Estimates from a network trained on simulations for known or invented materials (not first-principles results)

Q: What does ML-DFT (r2SCAN) give for a neutral Se vacancy in Sr3ZrInSbSe6 (Pnma) (Se-rich)?
A: The energy of formation is 3.0 eV.

Q: What does ML-DFT (r2SCAN) give for the point defect V_Ag (q = 0) in silver bismuth sulfide (R3m, #160) (Ag-rich growth conditions)?
A: The energy of formation is 0.5 eV.